# Approximate values from a learned model (not simulated directly)

| crystal | system | theory | remark | result |
|---|---|---|---|---|
| fcc Mg | isolated Y solute atom | ML-r2SCAN meta-GGA | - | heat of solution with respect to the pure elemental solute 0.11 eV |
| monolayer Bi2Te3 on Rh(100) | - | ML-r²SCAN+rVV10 with HSE06 band edges | this method failed a lab check | electron barrier height -0.51 eV |